ML estimates for real and hypothetical materials (not calculations):

compound & symmetry & case & functional & ionization potential [eV] \\
\hline
Ce4 La2 O11 & C2/m, No. 12 & (001) face, from the bulk band edges & ML-DFT (r2SCAN) & 5.97 \\